Learned estimates of DFT results for possibly hypothetical materials (not first-principles results):

According to ML-DFT (PBEsol), the (211) cubic CaSi₃ surface in Pm3̄m, No. 221 has a work function Φ of 3.50 eV.
According to ML-DFT (PBEsol), the (101) tetragonal BaRe₄B₄ surface in P4₂/n, No. 86 has a work function Φ of 2.91 eV.
According to ML-DFT (r2SCAN), the (131) monoclinic Lu₆CuSe₅ surface in C2/m, No. 12 has a work function Φ of 2.91 eV.
At the ML-DFT (r2SCAN) level, the (102) tetragonal TeNb surface in P4/nmm, No. 129 shows a work function Φ of 4.21 eV.